Every entry in this file is a machine-learned estimate of what the listed functional would return, not a calculated or measured result. Some random noise has been added.

Q: What is the ML-HSE06 defect-pair binding energy for Bi on the N sublattice adjacent to the Sb_Si substitutional defect in β-Si3N4 (remark: all defects neutral)? A: 1.58 eV.
[ML-HSE06] The association energy (energy released on pairing, with all species neutral) for monolayer MoSe2 containing a single Ti adatom and the Co adatom as nearest neighbours is about 2.2 eV.
Property: binding energy (energy released when two neutral defects form a neutral pair); system: rutile GeO2 containing an interstitial Ag atom and Sc at a site normally held by Ge as nearest neighbours; ML-HSE06 value: 3.6 eV.
Density functional theory with ML-HSE06 puts the defect binding energy (pair and separate parts all uncharged, positive means bound) for cubic BN with substitutional Cd on the B site sitting right next to an extra Pd atom between lattice sites at about 5.0 eV.
The ML-HSE06 binding energy for a complex of Al at a site normally held by Zr and Na at an interstitial site at nearest-neighbour separation in ZrSiO4 (I41/amd) (remark: all defects neutral) is 5.8 eV.
This section concerns the Sb_Ce substitutional defect as a nearest neighbour of a vacant Ce site in fluorite CeO2, whose pair stabilization energy (energy saved by combining two neutral defects into a neutral complex) in ML-HSE06 is 2.80 eV.
Method: ML-HSE06; property: neutral binding energy (referenced to the two isolated neutral defects, positive if pairing is favoured); structure: a defect pair in diamond with one Ga atom in place of a host C atom next to an interstitial Cu atom; value: 4.7 eV.
The pairwise binding energy for GaSb (F-43m) with Au at an interstitial site sitting right next to the As-on-Ga substitution (remark: all defects neutral), according to ML-HSE06, is about 0.9 eV.
The ML-HSE06 prediction for the defect-defect binding energy of the N interstitial directly beside Cu occupying one Sn site in rutile SnO2 (remark: all defects neutral) is 2.7 eV.
The ML-HSE06 data give the pair stabilization energy (energy saved by combining two neutral defects into a neutral complex) for an extra Ti atom between lattice sites and substitutional P on the N site in adjacent positions in the AlN (P63mc) lattice as 1.9 eV.
System: CeO2 with an interstitial Zr atom sitting right next to a single Cu interstitial; functional: ML-HSE06; pair binding energy (energy of the isolated neutral defects minus that of the neutral pair): 0.64 eV.
ML-HSE06 pairing energy (isolated neutral defects minus neutral pair, positive if bound) for a defect pair in anatase TiO2 with the Si-on-O substitution next to Zn on the Ti sublattice: about 2.7 eV.
For the As vacancy as a nearest neighbour of the Se-on-As substitution in InGaAs2 (remark: all defects neutral), ML-HSE06 gives the defect-defect binding energy as 0.4 eV.
As for the nearest-neighbour pair of the Na-on-In substitution and one Cl atom in an interstitial position in In2O3, the binding energy (neutral pair relative to its separate neutral parts, positive if bound) with ML-HSE06 comes out at 2.9 eV.
Density functional theory with ML-HSE06 puts the defect-pair binding energy (all species neutral, positive for attraction) for an interstitial Ni atom with substitutional Si on the As site as its nearest neighbour in GaAs at 1.6 eV.
ML-HSE06 predicts the pair binding strength (energy by which the neutral pair lies below its separate neutral constituents) for the Co interstitial and the F-on-O substitution in adjacent positions in the SrTiO3 lattice to be 0.1 eV.
Using ML-HSE06, we find that the pair dissociation energy (energy needed to split the neutral pair into isolated neutral defects) for a complex of La substituting for Be and Fe at an interstitial site at nearest-neighbour separation in BeO (P63mc) is -0.5 eV.
